compound & symmetry & system & functional & energy to exchange two nearby atoms [eV] \\
\hline
CCo$_{2}$SnY$_{2}$ & Immm, orthorhombic & Sn and Y on each other's sites, charge: 0 & ML-r²SCAN & 3.45 \\
O$_{12}$Rb$_{2}$U$_{3}$Zr & P2$_{1}$, monoclinic & Zr and U on each other's sites, charge: 0 & ML-r²SCAN & 1.08 \\
Ge$_{2}$Te & Cmcm, orthorhombic & Ge and Te on each other's sites, charge: 0 & ML-r²SCAN & 1.01 \\
Mg$_{3}$O$_{8}$Ta$_{2}$ & Cmce, orthorhombic & Mg and Ta on each other's sites, charge: 0 & ML-r²SCAN & 3.66 \\